Machine-learning estimates for known or invented materials (not simulated directly).

## (100) Sr$_2$Cu$_3$AgGa$_4$ surface in P$\bar{4}$m2, tetragonal
ML-RPBE results
RPBE adsorption energy of OH: -1.10 eV

## BaW6O12 in R-3, (0001) surface
an ML model of the study of adsorption in HSE06 (starting from r²SCAN's structures) results
H adsorption energy (HSE06): 0.36 eV

## KSrPtRuO6 in P21/m, (10-1) surface
ML-r²SCAN results
*NH$_3$ adsorption energy ΔE from r2SCAN: -1.29 eV

## Al8ZnGa7Mo7W in I-4m2, (001) surface
ML-RPBE results
DFT (RPBE) adsorption energy for H*: -0.29 eV

## (11$\bar{2}$2) Ti$_5$Sn$_3$P surface in P6$_3$/mcm, hexagonal
ML-RPBE results
DFT (RPBE) adsorption energy for H*: -0.83 eV

## Ni2Te3 in R-3m, (0001) surface
ML-r²SCAN results
*CO adsorption energy ΔE from r2SCAN: -0.16 eV

## Pt8SbSr2 in C2/m, (51-1) surface
ML-RPBE results
DFT (RPBE) adsorption energy for O*: 0.65 eV

## (001) Y$_2$Zr$_2$O$_7$ surface in P$\bar{1}$, triclinic
ML-r²SCAN results
*CO adsorption energy ΔE from r2SCAN: -0.44 eV

## (01$\bar{1}$8) YHfZr$_2$S$_4$ surface in R3m, rhombohedral
an ML model of the study of adsorption in HSE06 (starting from r²SCAN's structures) results
CO adsorption energy (HSE06): -2.07 eV

## (0001) MgHfO$_3$ surface in R$\bar{3}$, rhombohedral
an ML model of the study of adsorption in HSE06 (starting from r²SCAN's structures) results
F adsorption energy (HSE06): 2.17 eV

## (100) TlSc$_3$Te$_5$ surface in P2$_1$/m, monoclinic
an ML model of the study of adsorption in HSE06+D4 (starting from r²SCAN's structures) results
E$_{ads}$ of HCOO (HSE06+D4): -1.13 eV

## (102) VNi$_{14}$Zn surface in P4/mmm, tetragonal
an ML model of the study of adsorption in HSE06+D4 (starting from r²SCAN's structures) results
adsorption energy ΔE_N calculated with HSE06+D4: -1.18 eV